Machine-learning estimates, not calculations

compound; system; method; remark; +1/0 ionization level above the VBM [eV]
monoclinic HfO2; Se on O's site next to Ta on Hf's site; estimated HSE06; shallow levels aren't counted; 4.38